Estimates from a network trained on simulations for materials that may not exist

chalcopyrite CdSiSb2, nickel replacing cadmium
functional: ML-HSE
remark: further charges may be stable
(1+/0) thermodynamic transition level above the valence band edge: 0.01 eV

Na6Sr4CuB2O11 in P1
functional: ML-r²SCANh
low-frequency dielectric constant: 9.9

a-Se0.68Ga0.17Si0.1Ge0.05
functional: ML-HSE
remark: a learned potential made the glass
predicted electronic gap not counting tail states: 2.25 eV

W2NiLa6O13F5 in P-1, triclinic, (100) surface plane
functional: ML-r²SCAN+rVV10
VBM depth below vacuum: 3.36 eV

CaMgSi in Pnma, La on Ca's site
functional: ML-r²SCAN with HSE06 band edges
remark: further charges may be stable
(1+/0) thermodynamic transition level above the valence band edge: 0.26 eV

Co (0001)/single-layer α-In2Se3 (octahedral In down) contact
functional: ML-r²SCAN+rVV10 with HSE06 band edges
remark: this method failed a lab check
Schottky barrier to the conduction band: -0.31 eV

In3Mn2YLa3Te9 in P2_1/m, monoclinic
functional: ML-r²SCAN+rVV10
bulk modulus B: 39.8 GPa

Ba3NaSiS3 in Pban, orthorhombic, neutral sulfur vacancy defect, sulfur-rich environment
functional: ML-r²SCAN
energy of formation: 4.88 eV

Pt in Fm-3m, dilute Sn solute
functional: ML-r²SCAN
solution enthalpy referenced to the pure solute element: -1.45 eV

Pt (100)/single-layer SnS2 contact
functional: ML-r²SCAN+rVV10 with HSE06 band edges
remark: this method failed a lab check
Schottky barrier to the conduction band: 0.40 eV

ThSrAs2 in P2_13, cubic
functional: ML-r²SCAN
ε_∞ (r2SCAN): 12.1

Ni4Sr3Mg2 in P2_1/c, monoclinic
functional: ML-r²SCAN
ω_p: 2.34 eV

Bi4MgLa2 in P-4m2, tetragonal
functional: ML-r²SCAN+rVV10
bulk modulus B: 50.8 GPa

Pnnm In4Se3 (010) with a P6_3/mmc Mg (0001) overlayer
functional: ML-r²SCAN+rVV10
remark: this method failed a lab check
separation work: 0.46 J/m²

LaYO3/LaScO3, strained to PbHfO3 (001)
functional: an ML model of a dielectric-dependent hybrid with spin–orbit coupling
remark: this method failed a lab check
conduction band lineup (LaScO3 measured from LaYO3): -0.75 eV

a-Te0.5Se0.18Ge0.16Si0.16
functional: an ML model of a learned potential
density: 4.48 g/cc

amorphous SiO2/HfO2 with an oxide layer of Y
functional: ML-r²SCAN
remark: a learned potential made the glass; this method failed a lab check; the HfO2 is largely crystalline
ΔV_T: -0.389 V

Y2In–CdZnTe2 (110) interface
functional: ML-r²SCAN
specific interface energy γ_i: -1.09 J/m²

TaCrZn2O6 in Fm-3m, cubic
functional: ML-r²SCAN+U
hole eff. mass: 2.82 m0

MgB2 on Si(001)
functional: ML-r²SCAN with HSE06 band edges
remark: this method failed a lab check
Schottky barrier to the conduction band: 0.42 eV

SBO4 in I4_1/amd, tetragonal
functional: ML-r²SCAN
bulk modulus B: 78 GPa

Ni8Sc3Ge in R3m, rhombohedral, (01-18) surface plane
functional: ML-r²SCAN
surface energy per unit area: 1.95 J/m²

LaScS3 in Pnma, Ti on Sc's site
functional: an ML model of the study of a defect (r²SCAN, against HSE06's band edges)
remark: further charges may be stable
defect formation enthalpy at mid-gap E_F under the growth conditions most favourable to the defect: 0.04 eV

a-Se0.57Sb0.24Ge0.19
functional: an ML model of a learned potential
density: 4.84 g/cc

P4_2/mnm IrO2 (101) on I4_1/amd HfSiO4 (110)
functional: ML-r²SCAN+rVV10 with HSE06 band edges
remark: this method failed a lab check
Schottky barrier to the conduction band: 3.84 eV

Ni6Y11GeS17 in C2/m, monoclinic
functional: ML-r²SCAN
modulus of elasticity in shear: 44.0 GPa

Ca6UAl7Zn2 in Pm
functional: ML-r²SCAN
E_f: -0.29 eV atom⁻¹

IrSi3 electrode on ZrO2, with 2 O/nm² at the interface
functional: ML-r²SCAN
remark: a learned potential made the glass; this method failed a lab check
effective work function of the metal on the dielectric: 3.85 eV

InAlAs (In content 81.25%)/InGaSb (In content 18.75%), strained to GaSb (001)
functional: ML-HSE06 with spin–orbit coupling
remark: this method failed a lab check
valence band lineup (In0.8125Al0.1875As measured from In0.1875Ga0.8125Sb): -0.69 eV

amorphous hafnium yttrium oxynitride (Hf0.78Y0.22O0.811N0.719)
functional: ML-r²SCAN with HSE06's shift
remark: a learned potential made the glass; this method failed a lab check
predicted Tauc gap: 3.27 eV

RbIn3Cr2O14H6 in R-3m, rhombohedral, native rubidium interstitial, at the chemical potential limit most favorable to the defect
functional: ML-r²SCAN with HSE06 band edges
remark: further charges may be stable
formation energy with the Fermi level at midgap: 1.02 eV

a-Ti0.49Pb0.41Zr0.1O1.59
functional: ML-r²SCAN+rVV10
remark: a learned potential made the glass
density: 6.20 g/cc